Surrogate-model predictions

surrogate r²SCAN+rVV10 gives Fd-3m LuIr2(111) on P63/mmc Ru(10-10) a work of separation of 4.67 J/m².
surrogate r²SCAN+rVV10 predicts that La(001) on LiCl(110) (rock salt structure) (remark: this method failed a lab check: a work of adhesion's change between two substrates) has a work of separation of 0.46 J/m².
surrogate r²SCAN+rVV10 gives a LuPd(100) (Pm-3m)/AlNbO4(001) (C2/m) stack (remark: this method failed a lab check: work of separation) a work of separation of 2.01 J/m².
surrogate r²SCAN+rVV10 predicts that a C(111) (Fd-3m)/SrAgP(10-14) (P6_3/mmc) stack has a work of separation of 1.71 J/m².